crystal	symmetry	system	functional	remark	result
NiZr3LaPO2	P4/nmm, No. 129	-	ML-HSE	-	estimated band gap 0.0 eV
orthorhombic SrSnO3(010)/monoclinic Ga2O3(100) interface	-	-	ML-r2SCAN+rVV10 with HSE06 band edges	-	valence offset (film less substrate) 0.4 eV
TiGe3O8	Immm, No. 71	Ga_Ge, in the growth that favours it most	ML-r2SCAN with HSE06 band edges	further charges may be stable	formation energy with Fermi level in mid gap 0.5 eV
amorphous Si78Sr14La8 oxide	-	-	ML-r2SCAN with HSE06's shift	a learned potential made the glass; this method failed a lab check	estimated Tauc gap 6.6 eV